Pd5Pt6Zn (Immm) by ML-r2SCAN meta-GGA -> N(E_F) with SOC 1.4 per eV per atom